Surrogate-model predictions

crystal  space group  case  theory  remark  result
wurtzite beryllium oxide  -  pair made of interstitial vanadium and B substituting for Be  ML-HSE  shallow levels aren't counted  triple acceptor level (3-/2-) above Ev 8.7 eV
2H-MoS2  -  nearest-neighbour configuration of a single F interstitial and interstitial K  ML-estimated HSE06  -  energy released by the reaction F_i(-1) + K_i(+1) → F_i–K_i(0) 0.58 eV
zinc-blende BAs  -  vacant As site beside P in place of one B atom  ML-predicted HSE06  -  binding energy of the +1 complex 2.75 eV
monoclinic ZrO2  -  vacant Zr site next to a F interstitial  ML-estimated HSE06  shallow levels aren't counted  CBM-referenced depth of ε(-3/-5) 2.5 eV
α-Al2O3  -  complex of Be substituting for Al and the Sn-on-Al substitution at nearest-neighbour separation  ML-estimated HSE06  shallow levels aren't counted  ε(+1/0) measured down from the conduction band edge 7.42 eV
wurtzite GaN  -  Be_i-Be_i pair  estimated HSE06  shallow levels aren't counted  transition level for +4/+2 relative to the VBM 2.53 eV
GaSb  F-43m  Hf substituting Ga and migrating via a Ga vacancy, q = -2, zinc-blende  estimated HSE06  -  migration barrier 1.99 eV
InP  -  diffusing He interstitials carrying total charge 0, zinc-blende  ML-r2SCAN  -  long-range migration barrier 0.8 eV
hafnon, HfSiO4  -  one Al atom in place of a host Hf atom adjacent to the P_Si substitutional defect  estimated HSE06  -  pair binding energy for a Fermi level at the conduction band's bottom -1.14 eV
zinc-blende GaP  -  nearest-neighbor pair of a Ti_Ga substitution and Sc on the Ga site  ML-HSE06  -  charge-neutral pair binding energy 0.08 eV
SrTiO3  -  -1 state of F interstitial, tetragonal  ML-estimated r2SCAN  -  kinetic barrier to long-range diffusion 0.97 eV
HfO2  -  mobile interstitial Ru in charge state +2, polar orthorhombic  ML-estimated HSE06  -  migration barrier 3.24 eV
4H-SiC  -  As substituting for Si paired with one Ni atom in an interstitial position at nearest-neighbour distance  surrogate HSE06  -  charge-conserving binding energy for As_Si(+1) + Ni_i(0) → As_Si–Ni_i(+1) 0.09 eV
hexagonal La2O3  P-3m1  Ca on La's site next to Mg on La's site  ML-HSE06  -  binding energy (positive if they attract) (Ca_La(-1) + Mg_La(+1) → Ca_La–Mg_La(0)) 0.58 eV
orthorhombic Si2N2O  -  Cr_i-Mn_i pair  ML-HSE06  shallow levels aren't counted  thermodynamic 0/-1 level above the valence band 5.5 eV
h-BN  P63/mmc  Y at a B site paired with interstitial B  surrogate HSE06  shallow levels aren't counted  (0/-1) level measured from the valence band maximum 4.3 eV